## Pnma Sb2S3(100) on Fm-3m CaO(100)
ML-r2SCAN+rVV10 results
remark: this method failed a lab check
work of separation: 0.36 J m-2

## amorphous Hf0.7Y0.21Ge0.09Ox
ML-r²SCAN results
remark: a learned potential made the glass
low-frequency dielectric constant: 18.1

## Ni alloyed with Ir (T = 550 K)
ML-r²SCAN results
Gibbs free energy of grain boundary segregation: -0.21 eV

## amorphous Mg0.65Hf0.35Ox
ML-r2SCAN+rVV10 results
remark: a learned potential made the glass
energy of formation ΔEf: -3.26 eV per atom

## orthorhombic La2HfO5 (Pnma, No. 62)
ML-HSE06 results
static dielectric constant κ: 18.9

## tetragonal SrO2(001) grown on β-BaCu4S3(010)
ML-r2SCAN+rVV10 with HSE06 band edges results
valence-band offset (SrO2 minus BaCu4S3): -2.34 eV

## BaF2(111) (fluorite structure) covered by Mg(0001)
ML-r2SCAN+rVV10 with HSE06 band edges results
n-type Schottky barrier height: 2.07 eV

## trigonal Sr3Be7Cu4Si14Ag23 (P-3m1, No. 164), (0001) slab
ML-r²SCAN results
specific surface energy: 0.84 J m-2